Estimates, from a fitted model

For each compound: ML-estimated band gap [eV]; ML-estimated Debye temperature Θ_D [K]; ML-estimated bulk modulus [GPa]; ML-estimated highest phonon frequency [THz]
O$_{12}$P$_{5}$Sm$_{3}$ = 4.8, 372, 67, 31
In$_{0.9}$Ga$_{0.1}$P = 1.5, 312, 70, 10
KErZnTe$_{3}$ = 1.8, 162, 24, 5.6
K2TiAg2S4 (P42/mcm) = 2.3, 221, 28, 13
Ce$_{3}$Te(ClO$_{2}$)$_{3}$ = 3.0, 316, 90, 21
ScAgS$_{2}$ = 2.1, 264, 69, 10
K$_{0.9}$Na$_{0.1}$EuO$_{2}$ (R$\bar{3}$m) = 3.4, 330, 80, 15
Cd2AlSmTe5 = 1.4, 173, 33, 8.9
Ba2SbPSe5 (P21) = 1.8, 179, 28, 12
FeYSe$_{3}$ = 0.61, 233, 56, 7.5
BiPSe4 = 1.3, 162, 29, 14
CsGa$_{5}$Hg$_{4}$S$_{12}$ = 2.6, 202, 37, 12
CdC2(SN)2 = 4.0, 187, 13, 61
Co$_{0.85}$Mn$_{0.15}$TiO$_{3}$ = 2.0, 570, 190, 22
TlBTe3 = 0.9, 132, 22, 22
SrSn0.6Al0.4O3 = 4.4, 544, 170, 24
Ba$_{2}$V$_{3}$S$_{5}$O$_{18}$ = 2.3, 340, 40, 35
CdGa$_{2}$Si$_{3}$Pd$_{3}$S$_{13}$ = 2.2, 269, 38, 17
InBi$_{2}$ClO$_{4}$ = 2.4, 280, 75, 17
Sn$_{0.63}$Ca$_{0.37}$Se = 1.1, 233, 49, 5.6
V$_{4}$Co$_{3}$P$_{6}$O$_{24}$ (P$\bar{1}$) = 2.2, 541, 110, 35
MgInAsSe = 1.7, 242, 53, 8.8
Mg$_{0.31}$Hg$_{0.69}$Se = 1.0, 162, 49, 8.6
Y$_{2}$SI$_{2}$O$_{11}$ = 4.6, 299, 54, 32